Surrogate-model predictions for known or invented materials (not first-principles results).

Formula & Space group & Functional & Elastic stiffness constant C12 [GPa] \\
\hline
Sc3Pt2Zn7 & R-3m, #166 & ML-DFT-r2SCAN & 82 \\
Fe8Cu16AgGe7S32 & Amm2, #38 & ML-DFT-r2SCAN & 60 \\
SrAgSc2Al & I-4m2 & ML-DFT-r2SCAN & 36 \\
Dy2Cu2Hf & Immm & ML-DFT-r2SCAN & 67 \\
Pt3Cu4 & R3m & ML-DFT-r2SCAN & 150 \\
Nb3ReAu2 & P2/m, #10 & ML-DFT-r2SCAN & 167 \\
Cs2Hf10Cr5Hg3 & P4/mmm & ML-DFT-r2SCAN & 34 \\
ScZrSi & P-62m, #189 & ML-DFT-r2SCAN & 62 \\
BaLa2S2F4 & Pm & ML-DFT-r2SCAN & 56 \\
MgAl2Te4 & R-3m, #166 & ML-r2SCAN+rVV10 & 24 \\
BeAl2CdTe2Se3 & Pna21, #33 & ML-r2SCAN+rVV10 and r2SCAN & 29 \\
ZrCaPt & P-62m & ML-DFT-r2SCAN & 69 \\
VIn2Cr2S6 & C2/m & ML-DFT-r2SCAN & 32 \\
CrCoNiPt & Pmmm, #47 & ML-DFT-r2SCAN & 136 \\
Ba2HfZrP4 & P2/m, #10 & ML-DFT-r2SCAN & 38 \\
Ge4IrPdW7 & I4/mmm, #139 & ML-DFT-r2SCAN & 180 \\
Ti3TaRh2 & P4/mmm, #123 & ML-DFT-r2SCAN & 165 \\
BaMoAl3 & I4mm, #107 & ML-DFT-r2SCAN & 40 \\
CaY6In & P4/mmm, #123 & ML-DFT-r2SCAN & 24 \\
Y3Os4Si12 & Cmce & ML-DFT-r2SCAN & 93 \\
Ca4Ru3Au & Pmm2, #25 & ML-DFT-r2SCAN & 41 \\
Li2PbO3 & C2/c, #15 & ML-DFT-r2SCAN & 63 \\
MnNiCu2 & I-4m2, #119 & ML-DFT-r2SCAN & 132 \\
YPS & Pnma & ML-DFT-r2SCAN & 34 \\
CaGeWO6 & P-31c, #163 & ML-DFT-r2SCAN & 135 \\
C3H9O3NS & Cmcm, #63 & ML-r2SCAN+U & 15 \\
Ba3Mg4ScIn2Rh8 & I4mm, #107 & ML-DFT-r2SCAN & 49 \\
Hf10Ag5Sn3 & P21/m & ML-DFT-r2SCAN & 89 \\
Al2Ga5CuSe4S2 & P21, #4 & ML-r2SCAN+rVV10 & 31 \\
SrCr4C4 & I4/m, #87 & ML-DFT-r2SCAN & 104 \\
TaTi2Cu6Rh2 & P4/mmm, #123 & ML-DFT-r2SCAN & 162 \\
Y6CoSn10Se17 & P21/m, #11 & ML-DFT-r2SCAN & 25 \\